AlSb(100) [F-43m] with an InGaSb2(001) [P-4m2] [zincblende (100)] overlayer; ML-r2SCAN+rVV10 (remark: this method failed a lab check); work of separation: 1.58 J/m²
amorphous In48Ge7Se38Te7; ML-r2SCAN with HSE06's shift (remark: a learned potential made the glass; this method failed a lab check); estimated Tauc gap: 0.54 eV
triclinic Zn2Co3O8 (P-1); ML-r2SCAN+U (remark: without LO-TO splitting); top optical phonon: 718 cm⁻¹
RhF3(0001) [R-3c]/Si(100) [Fd-3m], fit 2; ML-r2SCAN+rVV10 with HSE06 band edges; valence offset (film less substrate): -1.84 eV
monoclinic Ge2BiTePd2Rh2 (Pm); ML-r2SCAN meta-GGA; plasma frequency: 4.00 eV
hexagonal Bi4Ge3(10-12) surface (P6/mmm); ML-r2SCAN meta-GGA; surface energy: 0.36 J/m²
interface of In0.75Al0.25As0.3125P0.125Sb0.5625 with Mg0.6875Cd0.3125Te, strained to CdTe (001); ML-HSE06+SOC (remark: this method failed a lab check); electron barrier from the first layer into the second: 1.09 eV
ZnAl4As4Se (R3m); ML-r2SCAN meta-GGA; mean linear thermal expansion at 300 K: 5.4 ppm/K